# Predictions of a model fitted to DFT for real and hypothetical materials (not simulated directly)

We ran ML-HSE06+SOC on the Ga₀.₂₅In₀.₇₅As/Ga₀.₅In₀.₅As heterojunction on a (001) Al₀.₉₃₇₅Ga₀.₀₆₂₅As substrate (remark: this method failed a lab check) and found that its VBO (In₀.₇₅Ga₀.₂₅As − In₀.₅Ga₀.₅As) is 0.1 eV. We ran ML-HSE06+SOC on the In₀.₆₈₇₅Ga₀.₃₁₂₅As₀.₆₂₅Sb₀.₃₇₅/In₀.₁₈₇₅Al₀.₃₇₅Ga₀.₄₃₇₅P heterojunction on a (001) GaSb substrate (remark: this method failed a lab check) and found that its VBO (In₀.₆₈₇₅Ga₀.₃₁₂₅As₀.₆₂₅Sb₀.₃₇₅ − In₀.₁₈₇₅Al₀.₃₇₅Ga₀.₄₃₇₅P) is 0.4 eV. When Al0.125Ga0.875As0.5625Sb0.4375/In0.9375Ga0.0625P on GaAs(001) is calculated with ML-HSE06+SOC (remark: this method failed a lab check), the VBO (Al₀.₁₂₅Ga₀.₈₇₅As₀.₅₆₂₅Sb₀.₄₃₇₅ − In₀.₉₃₇₅Ga₀.₀₆₂₅P) is 0.8 eV. We ran ML-HSE06+SOC on the Ga₀.₆₈₇₅In₀.₃₁₂₅As/GaAs heterojunction on a (110) GaAs substrate (remark: this method failed a lab check) and found that its VBO (In₀.₃₁₂₅Ga₀.₆₈₇₅As − GaAs) is 0.2 eV. When the InP/Ga₀.₅₆₂₅Al₀.₄₃₇₅As heterojunction on a (110) Ge substrate is calculated with ML-HSE06+SOC (remark: this method failed a lab check), the VBO (InP − Al₀.₄₃₇₅Ga₀.₅₆₂₅As) is 0.0 eV. When the Zn₀.₈₇₅Cd₀.₁₂₅O/AlN heterojunction on a (101̄0) Al₀.₁₈₇₅Ga₀.₈₁₂₅N substrate is calculated with ML-HSE06+SOC (remark: this method failed a lab check), the VBO (Cd₀.₁₂₅Zn₀.₈₇₅O − AlN) is 0.9 eV. When the Ge/In₀.₁₂₅Al₀.₅₆₂₅Ga₀.₃₁₂₅As heterojunction on a (110) Si substrate is calculated with ML-HSE06+SOC (remark: this method failed a lab check), the VBO (Ge − In₀.₁₂₅Al₀.₅₆₂₅Ga₀.₃₁₂₅As) is 0.9 eV. When the InP/InP₀.₀₆₂₅As₀.₉₃₇₅ heterojunction on a (001) InP substrate is calculated with ML-HSE06+SOC (remark: this method failed a lab check), the VBO (InP − InAs₀.₉₃₇₅P₀.₀₆₂₅) is -0.6 eV.